crystal & method & remark & work of separation [J/m²] \\
\hline
Cu₂CdSiS₄(110) covered by TlI(001) & ML-r2SCAN+rVV10 & this method failed a lab check & 0.4 \\